# Predictions of a model fitted to DFT

[ML-r2SCAN+rVV10] C₄H₂CoN₂O₅Mn (P2₁, no. 4): elastic constant (C66) = 16.6 GPa
[ML-r2SCAN+U] CrCo2Cu2Ag2F16 (C2/c): largest atomic moment = 2.63 μB
[ML-DFT (r2SCAN)] Ti₃InN₂ (P6₃/mmc, no. 194): Poisson ratio = 0.228
[ML-DFT (r2SCAN)] Ba2Mg2Zn3 (C2/m): interband ε2 (3 eV) = 7.73
[ML-DFT (r2SCAN)] HfTi₂AuC (P4/mmm, no. 123): formation energy with spin-orbit coupling = -0.73 eV/atom
[ML-DFT (r2SCAN)] Ti₃InAl₂ (P4/mmm, no. 123): interband ε2 (0.75 eV) = 32.7
[ML-r2SCAN+U] Ba₂Cu₂AlF₁₁ (P3₂, no. 145): elastic constant (C33) = 94 GPa
[ML-DFT (r2SCAN)] Cs₃CuNi₇Te₈S₉ (Ibam, no. 72), at 300 K: median speed (heat carriers) = 1.46 km/s
[ML-DFT (r2SCAN)] In14CuNi (Cmmm): spin polarisation of current = 14 %
[ML-r2SCAN+rVV10] cubic PrB₆(111) deposited on fcc Cu(100), coincidence cell 4: shortest distance across = 2.03 Å
[ML-DFT (r2SCAN)] Ca₄Ag₃As₆P₂Au (I4/mmm, no. 139): cohesive energy with spin-orbit coupling = 3.42 eV/atom
[ML-r2SCAN+rVV10] TlAuHfTe₃ (C222₁, no. 20): net magnetic moment = 0.000 μB/atom
[ML-DFT (r2SCAN)] ZrSn2O6 (C2/c): reflectance below the gap = 0.112
[ML-r2SCAN+rVV10] hcp Tl(0001) deposited on rock-salt NdSb(100): contact potential = -0.36 eV
[ML-DFT (r2SCAN)] Ca(SCN)₂ (C2/c, no. 15): highest phonon frequency = 2146 cm-1
[ML-r2SCAN shifted to the HSE06 gap + spin-orbit coupling] Y₂SiSe₂O₂ (Ibca, no. 73): birefringence at 589 nm = 0.79